Neural-network predictions for possibly hypothetical materials (not first-principles results).

Si0.59375Ge0.40625/Ge on GaAs(110); ML-HSE06 + spin-orbit coupling (remark: this method failed a lab check); band offset VBM(Si₀.₅₉₃₇₅Ge₀.₄₀₆₂₅) − VBM(Ge): -0.38 eV
Al0.3125Ga0.6875Sb/InAs0.8125Sb0.1875 on InAs(001); ML-HSE06 + spin-orbit coupling (remark: this method failed a lab check); band offset VBM(Al₀.₃₁₂₅Ga₀.₆₈₇₅Sb) − VBM(InAs₀.₈₁₂₅Sb₀.₁₈₇₅): 0.25 eV
InAsSb (Sb content 50%)/In₀.₆₂₅Ga₀.₃₇₅As₀.₆₂₅Sb₀.₃₇₅, coherently strained to (001)-oriented Al₀.₉₃₇₅Ga₀.₀₆₂₅As₀.₄₃₇₅Sb₀.₅₆₂₅; ML-HSE06 + spin-orbit coupling (remark: this method failed a lab check); band offset VBM(InAs₀.₅Sb₀.₅) − VBM(In₀.₆₂₅Ga₀.₃₇₅As₀.₆₂₅Sb₀.₃₇₅): 0.21 eV
In₀.₂₅Al₀.₃₇₅Ga₀.₃₇₅As/In₀.₅₆₂₅Al₀.₄₃₇₅As₀.₁₈₇₅Sb₀.₈₁₂₅, coherently strained to (001)-oriented GaSb; ML-HSE06 + spin-orbit coupling (remark: this method failed a lab check); band offset VBM(In₀.₂₅Al₀.₃₇₅Ga₀.₃₇₅As) − VBM(In₀.₅₆₂₅Al₀.₄₃₇₅As₀.₁₈₇₅Sb₀.₈₁₂₅): -0.39 eV